Pt3Zn8 in C2/m, neutral Pt vacancy, Pt-rich
functional: ML-r²SCAN
formation energy: 1.63 eV

Zn2P2Se6 in R-3, neutral Se vacancy defect, Se-rich regime
functional: ML-r2SCAN+rVV10
formation energy: 1.03 eV

Zr3Al15Co4Cu2 in I4/mmm, neutral Zr vacancy defect, Zr-rich regime
functional: ML-r²SCAN
formation energy: 3.09 eV

ZnHgTe2 in P-4m2, neutral Te vacancy defect, Te-rich regime
functional: ML-r2SCAN+rVV10
formation energy: 1.79 eV

KMg4Te4I in P213, neutral I vacancy defect, I-rich regime
functional: ML-r2SCAN+rVV10
formation energy: 3.39 eV

Ca7Co4Sn13 in P4/m, neutral Co vacancy, Co-rich
functional: ML-r²SCAN
formation energy: 0.21 eV

La2HoCr2Te3 in P4/nmm, neutral La vacancy, La-rich
functional: ML-r²SCAN
formation energy: 2.20 eV

TiCuSi in C2/c, neutral Ti vacancy defect, Ti-rich regime
functional: ML-r²SCAN
formation energy: 3.11 eV

SrPdPb in C2/m, neutral Sr vacancy defect, Sr-rich regime
functional: ML-r²SCAN
formation energy: 2.70 eV

Sc7MoO8 in P4/mmm, neutral O vacancy, O-rich
functional: ML-r²SCAN
formation energy: 5.88 eV

Mg2Co3O8 in P63mc, neutral O vacancy defect, O-rich regime
functional: ML-r²SCAN
formation energy: 2.11 eV

YNiGaH2 in P63/mmc, neutral Y vacancy defect, Y-rich regime
functional: ML-r²SCAN
formation energy: 3.93 eV

Co2ZrAs in Fm-3m, neutral Co vacancy defect, Co-rich regime
functional: ML-r²SCAN
formation energy: -0.41 eV

Y5Os4Au in P4/mmm, neutral Y vacancy defect, Y-rich regime
functional: ML-r²SCAN
formation energy: 3.47 eV

Ce4Ge7PPt8 in P-3m1, neutral Ge vacancy defect, Ge-rich regime
functional: ML-r²SCAN
formation energy: 1.11 eV

Tb3ScS6 in Ia-3, neutral S vacancy defect, S-rich regime
functional: ML-r²SCAN
formation energy: 4.63 eV

Ba5Ca4Cu5 in F222, neutral Ca vacancy defect, Ca-rich regime
functional: ML-r²SCAN
formation energy: 0.96 eV

Ni9O2Br4 in P-3c1, neutral Br vacancy defect, Br-rich regime
functional: ML-r²SCAN
formation energy: 2.15 eV

Zr4RhAg in Cmmm, neutral Zr vacancy defect, Zr-rich regime
functional: ML-r²SCAN
formation energy: 2.61 eV

Y2RuO6 in C2/c, neutral Ru vacancy defect, Ru-rich regime
functional: ML-r²SCAN
formation energy: 7.35 eV

CrGeTe2 in R-3m, neutral Te vacancy defect, Te-rich regime
functional: ML-r²SCAN
formation energy: 2.02 eV

ErFe2Al in P63/mmc, neutral Fe vacancy defect, Fe-rich regime
functional: ML-r²SCAN
formation energy: 1.37 eV

Ba2ZrNbO6 in Fm-3m, neutral O vacancy defect, O-rich regime
functional: ML-r²SCAN
formation energy: 6.94 eV

W5Si3B in P63/mcm, neutral B vacancy defect, B-rich regime
functional: ML-r²SCAN
formation energy: 0.09 eV

YIr2Ge2 in I4/mmm, neutral Y vacancy defect, Y-rich regime
functional: ML-r²SCAN
formation energy: 3.76 eV

Na8TaV7O24 in R3, neutral vanadium vacancy defect, V-rich regime
functional: ML-r²SCAN
formation energy: 11.31 eV

Tl5PaSe5 in C2/m, neutral Tl vacancy, Tl-rich
functional: ML-HSE
formation energy: 1.23 eV

MnPd2Zn in I4/mmm, neutral Mn vacancy defect, Mn-rich regime
functional: ML-r²SCAN
formation energy: 1.71 eV

Mg2(SO4)S in P-1, neutral O vacancy defect, O-rich regime
functional: ML-r²SCAN
formation energy: 3.63 eV

In4GeSb2Se in I-42m, neutral Ge vacancy, Ge-rich
functional: ML-r2SCAN+rVV10
formation energy: 1.79 eV

La2Ti7H10C7S2O14 in C2/m, neutral S vacancy defect, S-rich regime
functional: ML-r²SCAN
formation energy: 2.78 eV

CuMn2(PO4)3 in P-1, neutral O vacancy, O-rich
functional: ML-r2SCAN+rVV10
formation energy: 2.37 eV